Estimates from a network trained on simulations for possibly hypothetical materials (not calculations).

Within ML-r²SCAN+rVV10, the ZrTe₃ (001)/KI (100) interface is found to have a shortest distance across the interface of 3.8 angstrom. SrHfZnAs3 in P21/m was studied in ML-r²SCAN+rVV10, where its ρ × λ (worst axis) equals 63 ×10⁻¹⁶ Ω m².